Machine-learning estimates, not calculations

ferroelectric orthorhombic HfO<sub>2</sub>, pair made of Y on the Hf site and vanadium in an interstitial position | estimated HSE06 (remark: shallow levels aren't counted) | transition level above valence band (+3/+2): 0.24 eV